# ML estimates for known or invented materials (not calculations)

an ML model of the study of a defect (r²SCAN, against HSE06's band edges) run on BeGaAlO₄ (space group Imma, No. 74), interstitial F atom (remark: further charges may be stable) finished: defect's formation energy in mid-gap, under the growth that favours it = 4.1 eV
ML-r²SCAN+rVV10 with HSE06 band edges run on ordered AgAlTe₁.₅S₀.₅ (space group C2, No. 5), substitutional F on the S site, under the most favorable growth conditions for the defect (remark: further charges may be stable) finished: formation energy with Fermi level in mid gap = 1.9 eV
ML-r²SCAN with HSE06 band edges run on HfGe2O6 (space group Cc), H on O's site, in the growth that favours it most (remark: further charges may be stable) finished: formation energy with Fermi level in mid gap = 0.7 eV
ML-r²SCAN with HSE06 band edges run on SrTiTeO₆ (space group P312, No. 149), substitutional Zr on the Ti site, under the most favorable growth conditions for the defect (remark: further charges may be stable) finished: formation energy with Fermi level in mid gap = 0.5 eV
ML-r²SCAN with HSE06 band edges run on IrSbS (space group Pbca, No. 61), substitutional Cl on the S site, under the most favorable growth conditions for the defect (remark: further charges may be stable) finished: formation energy with Fermi level in mid gap = 1.2 eV
ML-r²SCAN with HSE06 band edges run on Cu2CdGeTeS3 (space group Cm), Co on Cu's site, in the growth that favours it most (remark: further charges may be stable) finished: formation energy with Fermi level in mid gap = 0.6 eV
ML-r²SCAN+rVV10 with HSE06 band edges run on ThZr₃Sn₄S₁₂ (space group Cmcm, No. 63), interstitial H atom, under the most favorable growth conditions for the defect (remark: further charges may be stable) finished: formation energy with Fermi level in mid gap = 1.0 eV
an ML model of the study of a defect (r²SCAN, against HSE06's band edges) run on Ba₂Ta₂O₇ (space group Cmcm, No. 63), interstitial Fe atom (remark: further charges may be stable) finished: defect's formation energy in mid-gap, under the growth that favours it = -1.4 eV